Estimates from a network trained on simulations for materials that may not exist.

When a neutral calcium vacancy defect in Nd3CaGa5 in P-62m (Ca-rich) is calculated with ML-r²SCAN, the formation energy is 2.46 eV.
We ran ML-r²SCAN on Na4HfO4 in P-1 (temperature: 300) and found that its mean lattice thermal conductivity with one isotope of each element at 300 K by the Boltzmann equation in r2SCAN is 3.4 W/(m K).
We ran ML-r²SCAN on WTiSi in P-62m and found that its phonon-limited resistivity at 300 K is 68 μΩ cm.
When ZnSnF4 in P1 is calculated with ML-r2SCANh, the predicted band gap is 4.49 eV.